| Crystal | Space group | Functional | Conduction-band spin-splitting coefficient α [eV Å] |
|---|---|---|---|
| Nd₃S₂Cl₅ | P2₁/c, no. 14 | ML-r2SCAN + spin-orbit coupling | 0.0000 |
| C₆H₆LiCl₃O₅ | P-1, no. 2 | ML-r2SCAN + spin-orbit coupling | 0.0000 |
| InPSe2Te2 | C2 | ML-r2SCAN + spin-orbit coupling | 0.2315 |
| Na₅AsS₄Cl₂ | Amm2, no. 38 | ML-r2SCAN + spin-orbit coupling | 0.0685 |
| cesium zinc tin phosphide Cs₃₉ZnSn₇P₂₃ | Pnma, no. 62 | ML-r2SCAN + spin-orbit coupling | 0.0000 |
| neodymium cadmium phosphide NdCd₃P₃ | P6₃/mmc, no. 194 | ML-r2SCAN + spin-orbit coupling | 0.0000 |
| Te₆H₁₀N₂₀O₆ | P-1, no. 2 | ML-r2SCAN + spin-orbit coupling | 0.0000 |
| C₁₀H₁₂La₂O₁₆ | P2₁/c, no. 14 | ML-r2SCAN + spin-orbit coupling | 0.0000 |
| MnGe2F6 | C2/c | ML-r2SCAN + spin-orbit coupling | 0.0000 |
| AgY(SO₄)₂ | R-3, no. 148 | ML-r2SCAN + spin-orbit coupling | 0.0000 |
| potassium barium zinc chloride K₃BaZn₂Cl₉ | P-3m1, no. 164 | ML-r2SCAN + spin-orbit coupling | 0.0000 |
| sodium monosilicide (NaSi) | P2₁/c, no. 14 | ML-r2SCAN + spin-orbit coupling | 0.0000 |
| yttrium tin sulfide Y₂SnS₅ | Pbam, no. 55 | ML-r2SCAN + spin-orbit coupling | 0.0000 |
| LiBrCl₆ | C2/m, no. 12 | ML-r2SCAN + spin-orbit coupling | 0.0000 |
| Si₁₈H₁₅FBi₂O₂ | P-1, no. 2 | ML-r2SCAN + spin-orbit coupling | 0.0000 |
| Ca₆Ge₂NF | Fm-3m, no. 225 | ML-r2SCAN + spin-orbit coupling | 0.0000 |